ML estimates for possibly hypothetical materials:

PtS7Sc4 (C2/m, No. 12) by ML-r2SCAN → ε1 at 633 nm 9
nickel antimony sulfide (NiSbS) (Pmn21, No. 31) by ML-r2SCAN+rVV10 → ε1 at 633 nm 6
Nb4NiTa3 (Pmmm, No. 47) by ML-r2SCAN → ε1 at 633 nm -11
FeNi2Au (Pmmm) by ML-r2SCAN → ε1 at 633 nm -9